| crystal | space group | method | lowest plasmon frequency [eV] |
|---|---|---|---|
| CaLa2Rh4Ge3 | P-4m2 | ML-r2SCAN meta-GGA | 13.6 |
| Cu2In3Sn | P-4m2 | ML-r2SCAN meta-GGA | 12.3 |